Neural-network predictions for known or invented materials (not simulated directly):

compound & space group & functional & remark & amorphous limit of the lattice thermal conductivity [W/(m K)] \\
\hline
TiTa$_5$Ag$_2$ & P$\bar{4}$m2 & ML-r2SCAN & probably metallic, and in good metals electrons carry most of the heat & 0.721 \\
La$_8$Co$_2$Rh$_3$ & I4/mmm & ML-r2SCAN & probably metallic, and in good metals electrons carry most of the heat & 0.358 \\
Sc$_3$Cr$_3$Ni$_{10}$B$_{12}$ & Pmc2$_1$ & ML-r2SCAN & probably metallic, and in good metals electrons carry most of the heat & 2.17 \\
LaNi$_3$CuAl & P2/m & ML-r2SCAN & probably metallic, and in good metals electrons carry most of the heat & 0.95 \\